Surrogate-model predictions

Q: What does surrogate r²SCAN+rVV10 give for cubic V₃Ge (100) on top of cubic YPd₃ (100)?
A: The work of separation is 3.86 J/m².

Q: What does surrogate r²SCAN+rVV10 give for the Pb (111)–Si-terminated Mo₃Si (110) (A15 type) interface (remark: this method has passed no lab check, and failed one on pairs that react)?
A: The work of separation is 1.28 J/m².

Q: What does surrogate r²SCAN+rVV10 give for cubic Sc₂O₃ (100) on top of orthorhombic SrCaSn (100)?
A: The work of separation is 1.97 J/m².

Task: estimate the surrogate r²SCAN+rVV10 result for Pnma PtGe(001) on Pnnm Pd2B(101).
Answer: work of separation 2.27 J/m²